Estimates, from a fitted model

Table. ML-estimated shear modulus [gigapascals].
SrH7C3NO6 is 12
Tm2Al2CuO7 is 90
Ta1.98Nb0.02C0.985 is 140
CeSi2Mo2N is 100
La1.61Gd0.39Ni7 is 51
Zr0.75Hf0.25C is 170
H3AlCPt (P63/mmc) is 36
Sr6ReSe7S is 25
Co0.0877Fe2.8373Ca0.081Mg0.069Sc1.9Si3O12 is 71
cubic Pr0.12Sm1.88Zr2O7 (Fd-3m) is 90
Au2Ni is 43
TbCe is 17
YbMnAs is 41
TaNbGa2O8 is 80
SrLiCl3 is 17
TaRu0.03Nb0.97Cr2O8 is 110
TbMg2.6Sn0.4 is 29
Ti(WO4)2 is 33
RbDyCl4 is 9
NiC is 90
CrH2 is 71
Er0.5Ho0.5Si1.67 is 56
Cs3YBr6 is 6.2
Dy0.96Te0.2S0.8 is 43